# Machine-learning estimates for known or invented materials

When Ba7W4O19 in C2/m is calculated with ML-r2SCAN+U, with HSE06's ε∞, the low-frequency dielectric constant is 38.8. When Nd2MgSiO6 in R-3 is calculated with ML-PBEsol+U, the low-frequency dielectric constant is 23.9. When Y8TlGa3Co12O32 in P-1 is calculated with ML-HSE06+D3, the low-frequency dielectric constant is 15.6. We ran ML-r2SCAN and HSE06 on Ga2Sn2O5 in P2_1/c and found that its low-frequency dielectric constant is 15.3. When PbMg2O4 in P4_122 is calculated with ML-r2SCAN and HSE06, the low-frequency dielectric constant is 9.5. When NH4FrF2 in Pnma is calculated with ML-r2SCAN, the low-frequency dielectric constant is 7.5. We ran ML-r2SCAN and HSE06 on Ca9Mg6Fe15N25 in C2/m and found that its low-frequency dielectric constant is 19.5. We ran ML-r2SCAN on La2(CO3)3 in I213 and found that its low-frequency dielectric constant is 9.9. We ran ML-r2SCAN and r2SCAN+rVV10 on La2Gd6Si3Sn3S15 in P2_1 and found that its low-frequency dielectric constant is 20.6. When CeSbPS6 in R3 is calculated with ML-r2SCAN and r2SCAN+rVV10, the low-frequency dielectric constant is 22.0. We ran ML-r2SCAN+U and HSE06 on CuMg20MnO24 in P2/m and found that its low-frequency dielectric constant is 11.4. We ran ML-r2SCAN+U and HSE06 on CaBe3Cr4O8 in P6_3/mmc and found that its low-frequency dielectric constant is 11.7.